At the ML-r2SCAN+rVV10 level, R32 Ni3Se2(10-11) on R-3m RbSmO2(0001) (remark: this method failed a lab check) shows an ideal work of separation of 0.40 J m-2.